W4La2Ba3O18 (P2/m, monoclinic) by ML-PBEsol+U => electronic permittivity 4.3